# Values estimated by a neural network for materials that may not exist

When Au(111) on top of Ag3PS4(110) is calculated with ML-r²SCAN+rVV10 with HSE06 band edges (remark: this method failed a lab check), the E_c − E_F at the interface is 1.3 eV. We ran ML-r²SCAN+rVV10 on monoclinic BiSn2Rh6Te3 [C2/m, no. 12] and found that its shear modulus is 50 GPa. We ran ML-r²SCAN+U on Ag2UF6 [P-62m] (remark: without LO-TO splitting) and found that its highest optical phonon frequency at Γ is 438 cm-1. When the (31-2) surface plane of monoclinic Ge3Ir8 [C2/m, no. 12] is calculated with ML-DFT-r2SCAN, the DFT-r2SCAN CO adsorption energy is -2.3 eV. We ran ML-r²SCAN+rVV10 on the Rh(111)–VB(101) interface (remark: this method failed a lab check) and found that its work of interfacial separation per unit area is 5.0 J/m2. We ran ML-r²SCAN on a learned potential's paths on In migration by the interstitial mechanism in In8SbAs7 [F-43m] (charge: 3, path: the easiest) and found that its migration energy is 0.7 eV. We ran ML-r²SCAN with HSE06's shift on amorphous Zr0.53La0.18Te0.18Pb0.11O1.8 (remark: a learned potential made the glass; this method failed a lab check) and found that its predicted Tauc optical gap is 3.9 eV. When orthorhombic Ti2CuSbO6 [Pmc21, no. 26] is calculated with ML-DFT-r2SCAN, the predicted VBM–CBM gap is 1.2 eV.